# ML estimates for known or invented materials (not calculations)

ML-r2SCAN+U gives Pb4RhF10 [C2/m] (at 300 K) a lattice thermal conductivity κ_l in the absence of isotopic disorder of 0.91 W/mK.

ML-r2SCAN+rVV10 predicts that the (2-1-11) surface plane of trigonal CaGeTe3 [P-31m, #162] (from the bulk band edges) has an ionization potential (IP) of 5.31 eV.

ML-r2SCAN+rVV10 predicts that a-Al0.47Hf0.3Zr0.23O1.765 (remark: a learned potential made the glass) has a ΔE_form of -3.49 eV atom⁻¹.

ML-r2SCAN+U predicts that monoclinic CaV4O8 [C2/m, #12] has a formation energy per atom of -2.61 eV atom⁻¹.

ML-r²SCAN gives the (10-13) surface plane of hexagonal Hf2V42In7Sb8 [P-6m2, #187] a surface energy of 1.78 J/m2.

ML-r2SCAN+rVV10 gives the (11-22) surface of Sc2NiP [P-31m] a surface energy of 1.44 J/m2.

ML-HSE06 gives the (211) surface plane of cubic NaLi3F4 [Pm-3m, #221] (from the bulk band edges) an ionization potential (IP) of 9.17 eV.

ML-r²SCAN gives Co as a dilute alloying solute in hexagonal Sc [P6_3/mmc, #194] a solution energy E_sol (elemental solute reference) of 0.56 eV.

ML-r²SCAN predicts that Zr6CoCu [Amm2] has a G of 34.1 GPa.

ML-r²SCAN gives the (112) surface plane of tetragonal MgPd6Sb [P4/mmm, #123] a fluorine adsorption energy calculated with the r²SCAN functional of -0.47 eV.

ML-r²SCAN gives chromium in copper at 750 K a ΔG_seg at grain boundaries of -0.30 eV.

ML-RPBE predicts that the (100) surface plane of orthorhombic RhPt2Si6 [Immm, #71] has a RPBE adsorption energy of H of -0.12 eV.